Estimates, from a fitted model

For each compound: ML-estimated bandgap [electron volts]; ML-estimated volume per atom [Å^3]; ML-estimated high-frequency dielectric constant
Y0.99Sm0.01PdBi, 0.08, 24.3, 20.0
AgBr2IRb2, 3.35, 37.2, 3.12
ScTlS1.94O0.06, 1.50, 22.6, 7.6
Ca0.98Ti0.02I2 (P-3m1), 5.06, 40.7, 3.61
BiO6PZn2, 3.31, 12.43, 3.72
MgMoP2, 0.80, 15.87, 15.5
Cs2NaO6V (Fm-3m), 2.76, 17.80, 3.03
BiO3P, 3.28, 15.08, 4.30